YAg3Sc2Te6 [C2/m] was studied in ML-r2SCAN+rVV10, where its electron effective mass m* equals 0.78 m0.
Within ML-r2SCAN+rVV10, Ba12Zr9Ga2Te2S31 [Pm] is found to have an electron effective mass m* of 0.56 m0.
Within ML-r2SCAN+U+rVV10, CdI2H [Amm2] is found to have an electron effective mass m* of 0.41 m0.
Rb2CdO2 [I4/mmm] was studied in ML-DFT-r2SCAN, where its electron effective mass m* equals 0.61 m0.
Si13H15NO5P [P-1] was studied in ML-r2SCAN+rVV10, where its electron effective mass m* equals 2.74 m0.
Within ML-r2SCAN+rVV10, TlSbCl6 [C2/c] is found to have an electron effective mass m* of 1.70 m0.
LaBiRuO5 [Pnma] was studied in ML-DFT-r2SCAN, where its electron effective mass m* equals 4.8 m0.
Within ML-DFT-r2SCAN, LaBi3O4F4 [Amm2] is found to have an electron effective mass m* of 0.52 m0.
Within ML-DFT-r2SCAN, KBSF6 [P2_1/c] is found to have an electron effective mass m* of 17.1 m0.
Within ML-r2SCAN+rVV10, Ba2SmMgN3 [Pmc2_1] is found to have an electron effective mass m* of 0.54 m0.
Within ML-r2SCAN+rVV10, BiGaTe3 [P2_1/m] is found to have an electron effective mass m* of 0.272 m0.
C13H18F2O4 [Cc] was studied in ML-r2SCAN+rVV10, where its electron effective mass m* equals 9.6 m0.
Within ML-r2SCAN+rVV10, PaOI3 [C2/m] is found to have an electron effective mass m* of 20.2 m0.
C7H6Cl2OS [P2_12_12_1] was studied in ML-r2SCAN+rVV10, where its electron effective mass m* equals 5.6 m0.
Si16H13Br4N [P-1] was studied in ML-r2SCAN+rVV10, where its electron effective mass m* equals 1.60 m0.
CaY4O6F2 [P-1] was studied in ML-DFT-r2SCAN, where its electron effective mass m* equals 0.78 m0.
Within ML-DFT-r2SCAN, Fr2KRbCa2F8 [I4mm] is found to have an electron effective mass m* of 0.49 m0.
Ca6PdO8 [Pban] was studied in ML-DFT-r2SCAN, where its electron effective mass m* equals 1.57 m0.
KSc(SO4)2 [P-3m1] was studied in ML-DFT-r2SCAN, where its electron effective mass m* equals 1.46 m0.
Within ML-DFT-r2SCAN, Na3LiPdF12 [P2_1/c] is found to have an electron effective mass m* of 19.8 m0.
Within ML-DFT-r2SCAN, Ca3InN3 [P6_3/m] is found to have an electron effective mass m* of 0.251 m0.
Within ML-r2SCAN+U, K2BiCrF8 [Cmmm] is found to have an electron effective mass m* of 2.21 m0.
Within ML-DFT-r2SCAN, Y3AgO6 [P-1] is found to have an electron effective mass m* of 1.79 m0.
MgZnBr2O [P2_1] was studied in ML-r2SCAN+rVV10, where its electron effective mass m* equals 0.34 m0.